Please note that all values here are machine-learned estimates of the indicated method's results, not actual calculations or measurements. Some random noise has been added.

The value we adopt for the estimated HSE association energy (energy released on pairing) for neutral defects of Re on Ge's site next to vanadium on Ge's site in zinc-blende SiGe (F-43m, an ordered alloy) is 1.44 eV.
Estimated HSE predicts the interstitial trapping energy (energy before capture minus energy after, neutral charge states throughout) for a single Se3V defect in diamond cubic Si (Fd-3m) after capturing an extra Ni atom between lattice sites to be about 1.6 eV.
Using estimated HSE, we find that the E_b for neutral pair from neutral constituents (isolated defects minus complex) for the As_{Si}-Ta_{i} associate in zinc-blende GeSi (F-43m, No. 216, ordered arrangement of the alloy atoms) is 0.0 eV.
Turning to Ge (germanium) containing a single Ru interstitial attached to the vacancy-centred Bi3V cluster, the estimated HSE sequential binding energy (energy with which the preformed neutral cluster holds one further neutral interstitial) amounts to about 1.1 eV.
Turning to a vacancy whose nearest neighbours include two As in germanium (Ge) after capturing the Co interstitial (remark: all defects neutral), the estimated HSE interstitial-to-cluster binding energy amounts to 3.11 eV.
Estimated HSE puts the interstitial trapping energy (energy before capture minus energy after, neutral charge states throughout) for the defect in diamond cubic Si (Fd-3m) made by adding one Cr atom in an interstitial position to a vacancy with three B on neighbouring lattice sites at about 3.41 eV.
The incremental binding energy (separate cluster and interstitial minus the combined complex, all neutral) that estimated HSE assigns to a vacant site bordered by four Te in substitutional positions in diamond-cubic Ge (Fd-3m) after capturing an interstitial vanadium atom is about 0.8 eV.
Here the total binding energy (fully separated minus clustered, neutral charge states throughout) for a vacancy whose nearest neighbours include three Al and one Bi in germanium is given by estimated HSE as 2.9 eV.
Using estimated HSE, we find that the binding energy for neutral pair from neutral constituents (positive = bound) for vanadium at an interstitial site neighboring zinc at an interstitial site in zinc-blende SiGe (ordered alloy structure) is 0.9 eV.
Density functional theory with estimated HSE puts the full dissociation energy (cost of separating the cluster into a vacancy and individual dopants, all neutral) for the vacancy-centred B2Sb2V cluster in silicon-I at 4.75 eV.
Q: What is the estimated HSE E$_{bind}$ (neutral pair from neutral constituents, positive if bound) for $\mathrm{Nb_{Ge}}$–$\mathrm{H_{Ge}}$ in diamond-cubic germanium? A: 2.4 eV.
As for Ag on Si's site next to S on Si's site in diamond cubic Si (Fd-3m), the binding energy for neutral defects (positive if bound) with estimated HSE comes out at about 2.5 eV.
With exchange and correlation described by estimated HSE, the total binding energy for a monovacancy with two C and two S substituted in its first shell in diamond-cubic germanium (remark: all defects neutral) is about 5.2 eV.
For the binding energy (positive if they attract) (between neutral defects) for the palladium–iron complex (Pd_i–Fe_Si) in zinc-blende SiGe (an ordered alloy), the estimated HSE value is 1.5 eV.
For W at an interstitial site attached to the vacancy-dopant cluster Te2V in diamond cubic Si, estimated HSE gives the capture energy (drop in energy on adding one neutral interstitial to the neutral cluster) as 1.96 eV.
Question: For F on Ge's site next to Mg on Ge's site in diamond-cubic Ge (Fd-3m), what is the binding energy (positive if they attract) (between neutral defects) in estimated HSE? Answer: 2.6 eV.
We consider a pair made of Mn replacing Si and vanadium replacing Ge in zincblende SiGe (ordered alloy), for which the estimated HSE association energy for neutral pair from neutral constituents (positive means attraction) is 3.2 eV.
